Estimated by a model fitted to DFT

| Formula | System | Functional | Binding energy (positive if they attract) (Fermi level at the valence band's top) [eV] |
|---|---|---|---|
| GaN | gallium-site lanthanum adjacent to a fluorine interstitial defect (La_{Ga}–Fᵢ) | ML-DFT-HSE06 | 0.5 |